# Machine-learning estimates (not simulated directly)

Task: estimate the ML-r2SCAN+rVV10 result for a BiTi8O7(010)/IrO2(110) junction (remark: this method failed a lab check).
Answer: work of separation 3.73 J/m²

Task: estimate the ML-r2SCAN+rVV10 result for a BeO(10-10)/RbErS2(0001) junction (remark: this method failed a lab check).
Answer: work of separation 0.16 J/m²

Q: What does ML-r2SCAN+rVV10 give for I41/amd Sn(110) on F-43m CdSe(110) (remark: this method failed a lab check)?
A: The work of separation is 0.64 J/m².

Task: estimate the ML-r2SCAN+rVV10 result for a NaF(100)/Cu2ZnSnS4(100) junction (remark: this method failed a lab check).
Answer: work of separation 0.13 J/m²

Q: What does ML-r2SCAN+rVV10 give for a Lu2O3(110)/AlGaAs2(112) [zincblende (110)] junction (remark: this method failed a lab check)?
A: The work of separation is 1.13 J/m².

Task: estimate the ML-r2SCAN+rVV10 result for a PtTe2(0001)/Hf3Al3C5(0001) junction (remark: this method failed a lab check).
Answer: work of separation 1.61 J/m²

Q: What does ML-r2SCAN+rVV10 give for Fm-3m Pt(100) on Pnma Nb2C(011) (remark: this method failed a lab check)?
A: The work of separation is 5.01 J/m².

Q: What does ML-r2SCAN+rVV10 give for C2/m TaSb2(20-1) on I4/mmm Pt2Ge(101), fit 2 (remark: this method failed a lab check)?
A: The work of separation is 1.94 J/m².

Task: estimate the ML-r2SCAN+rVV10 result for a Ga2AsP(100) [zincblende (110)]/InP(110) junction (remark: this method failed a lab check).
Answer: work of separation 1.68 J/m²

Task: estimate the ML-r2SCAN+rVV10 result for R-3m Ba3Nb2O8(01-15) on P42/mnm TiO2(110) (remark: this method failed a lab check).
Answer: work of separation 1.11 J/m²

Q: What does ML-r2SCAN+rVV10 give for a KNiF3(100)/Cu2O(111) junction (remark: this method failed a lab check)?
A: The work of separation is 1.12 J/m².

Q: What does ML-r2SCAN+rVV10 give for P63/m PrBr3(10-10) on P63/mmc Hf3Al3C5(0001) (remark: this method failed a lab check)?
A: The work of separation is 0.79 J/m².